Estimated by a model fitted to DFT

According to ML-estimated r²SCAN+rVV10, the BeO(10-10)/BeAl2O4(100) interface has a W_sep of 2.84 J/m2.
At the ML-estimated r²SCAN+rVV10 level, the Hf5Ge3(10-10)/ZrIr3(110) interface shows a W_sep of 5.74 J/m2.
According to ML-estimated r²SCAN+rVV10, the CoAl(100)/ZnSe(110) interface (remark: this method failed a lab check: work of separation) has a W_sep of 2.62 J/m2.
At the ML-estimated r²SCAN+rVV10 level, P63/mmc Ti2GaN(0001) on P4/nmm BiOI(001) (remark: this method failed a lab check: work of separation) shows a W_sep of 1.02 J/m2.
At the ML-estimated r²SCAN+rVV10 level, the TaO2(110)/PbO(100) interface (remark: this method failed a lab check: work of separation) shows a W_sep of 0.45 J/m2.
At the ML-estimated r²SCAN+rVV10 level, the MgGeAs2(100)/Nb2Se9(010) interface shows a W_sep of 0.57 J/m2.
According to ML-estimated r²SCAN+rVV10, the VH2(111)/BaPdS2(010) interface (remark: this method failed a lab check: work of separation) has a W_sep of 0.57 J/m2.
According to ML-estimated r²SCAN+rVV10, the HfC(100)/BaSe3(001) interface (remark: this method failed a lab check: work of separation) has a W_sep of 1.04 J/m2.
According to ML-estimated r²SCAN+rVV10, Fm-3m NbC(100) on P63/mmc Tl(0001) has a W_sep of 0.95 J/m2.
At the ML-estimated r²SCAN+rVV10 level, the Bi4Si3O12(100)/AlTaO4(010) interface shows a W_sep of 1.32 J/m2.
At the ML-estimated r²SCAN+rVV10 level, P63/mmc Zr3Al3C5(0001) on R-3m RbHoO2(0001) (remark: this method failed a lab check: work of separation) shows a W_sep of 0.41 J/m2.
According to ML-estimated r²SCAN+rVV10, the V6Si5(010)/RbF(100) interface (remark: this method failed a lab check: work of separation) has a W_sep of 0.73 J/m2.
At the ML-estimated r²SCAN+rVV10 level, the MnPt(001)/Cr2AlC(0001) interface shows a W_sep of 4.82 J/m2.
According to ML-estimated r²SCAN+rVV10, the Rh(110)/Bi2SiO5(100) interface (remark: this method failed a lab check: work of separation) has a W_sep of 2.17 J/m2.
According to ML-estimated r²SCAN+rVV10, the Pt(110)/NiMnSb(110) interface has a W_sep of 3.86 J/m2.
According to ML-estimated r²SCAN+rVV10, Sb(0001) on Al-ended LiAlO2(101) (γ-LiAlO2 structure) (remark: this method failed a lab check: a work of adhesion's change between two substrates) has a W_sep of 0.37 J/m2.